# Properties predicted by machine learning for real and hypothetical materials

ML-DFT-r2SCAN run on CaAuZn₄ (Cmcm), neutral vacant calcium site, Ca-rich finished: formation energy E_f = 2.7 eV
ML-DFT-r2SCAN run on Sc6P3Se2S (C2/m), neutral Se vacancy, Se-rich finished: formation energy E_f = 4.3 eV